{"compound": "K2B12F12·4H2O", "space_group": "P-1", "method": "ML-r2SCAN shifted to the HSE06 gap", "absorption coefficient at 589 nm from direct transitions [per μm]": 0.0}